Calculated results with some random noise added

alpha-quartz SiO2 (space group P3221), Ga on Si's site next to Sn on Si's site / approximate HSE06 (remark: the host may rearrange around Ga_Si–Sn_Si(+1)) / pairing energy ((Ga(Si)-Sn(Si))¹⁺ from Ga(Si)¹⁺ + Sn(Si)⁰, positive if bound): 0.28 eV
hafnium(IV) silicate (HfSiO₄) (space group I4₁/amd), B(Si)–La(Hf) complex / approximate HSE06 (remark: the host may rearrange around B_Si–La_Hf(+1)) / pairing energy ((B(Si)-La(Hf))¹⁺ from B(Si)¹⁺ + La(Hf)⁰, positive if bound): 1.42 eV
hexagonal La2O3 (space group P-3m1), N on O's site next to Si on La's site / approximate HSE06 (remark: the host may rearrange around N_O(+1)) / pairing energy ((N(O)-Si(La))²⁺ from N(O)¹⁺ + Si(La)¹⁺, positive if bound): 1.29 eV
MgO (space group Fm-3m), vacancy of O next to a vacancy of O / approximate HSE06 / pairing energy ((V(O)-V(O))²⁺ from V(O)¹⁺ + V(O)¹⁺, positive if bound): -0.65 eV
C-type scandium sesquioxide, point defect V(Sc) / approximate HSE06 (remark: the host may rearrange around v_Sc(+2); the host may rearrange around v_Sc(+1); a lower state of v_Sc(+2) may be missing) / double donor level (2+/1+) above Ev: 0.98 eV
TiSi2 (space group Fddd), As migration by the vacancy mechanism, C54, on Si's site, paired with a vacancy of Si / approximate r2SCAN / migration energy along [3 -1 0]: 0.83 eV
copper (Cu) (space group Fm-3m), V(Cu)-mediated Pd(Cu) diffusion, fcc / approximate r2SCAN / 3D migration energy barrier Em: 1.36 eV
4H-carborundum, Al(Si)–B(Si) complex / approximate HSE06 / acceptor level (0/1−) above Ev: 0.64 eV
ferroelectric orthorhombic hafnium(IV) oxide, N(O)–N(O) complex / approximate HSE06 / transition level (1+/2−) above Ev: 2.31 eV
sinoite (disilicon dinitride oxide), N(O)–V(O) complex / approximate HSE06 / acceptor level (0/1−) above Ev: 2.04 eV
aluminium nitride (AlN) (space group P6₃mc), V(Al)-mediated Ca(Al) diffusion, wurtzite, net charge -4 / approximate r2SCAN (remark: The guest and the vacancy have formal charges of one sign, so they may repel, and be kept together only by the definition) / migration energy in the (0 0 1) plane: 3.05 eV
zinc-blende GaAs (space group F-43m), As on Ga's site next to Zn on Ga's site / approximate HSE06 / pairing energy ((As(Ga)-Zn(Ga))⁰ from As(Ga)¹⁺ + Zn(Ga)¹⁻, positive if bound): 0.91 eV
wurtzite gallium mononitride (space group P6₃mc), Ca(Ga)–Mg(Ga) complex / approximate HSE06 (remark: the host may rearrange around Ca_Ga–Mg_Ga(+1)) / donor level (1+/0) below Ec: 2.55 eV
YF3 (space group Pnma), Sn migration by the interstitial mechanism, orthorhombic, charge 0 / approximate r2SCAN / migration energy along [0 1 0]: 0.54 eV
2H-tungsten(IV) selenide, N(Se)–Ta(W) complex / approximate HSE06 / pairing energy ((N(Se)-Ta(W))¹⁻ from N(Se)⁰ + Ta(W)¹⁻, positive if bound): 0.15 eV
h-boron nitride (space group P6₃/mmc), Be(B)–V(N) complex / approximate HSE06 / pairing energy (neutral pair from neutral constituents, positive if bound): 6.4 eV
red copper oxide (Cu₂O) (space group Pn-3m), Cl(O)–Cl(O) complex / approximate HSE06 / pairing energy (EF at the VBM, positive if bound): -0.4 eV
diamond cubic elemental silicon (space group Fd-3m), S(Si)–Te(Si) complex / approximate HSE06 / double donor level (2+/1+) above Ev: 1.19 eV
gallium monophosphide (GaP) (space group F-43m), Ni hopping between interstitial positions, zinc-blende, net charge 0 / approximate r2SCAN / 3D migration energy barrier Em: 0.55 eV
β-Ga2O3 (space group C2/m), F on O's site next to a vacancy of Ga / approximate HSE06 / donor level (1+/0) above Ev: 1.35 eV
rhombohedral LaAlO3 (space group R-3c), N on O's site / approximate HSE06 / transition level (3+/0) above Ev: 1.74 eV
alpha-germanium, C(Ge)–Oᵢ complex / approximate HSE06 / pairing energy (EF at the CBM, positive if bound): 0.99 eV
indium monophosphide (InP) (space group F-43m), Ta hopping between interstitial positions, zinc-blende, net charge +4, unpaired electrons: 1 / approximate r2SCAN / 3D migration energy barrier Em: 2.15 eV
bixbyite In2O3 (space group Ia-3), Al on In's site next to N on O's site / approximate HSE06 / double donor level (2+/1+) above Ev: 2.26 eV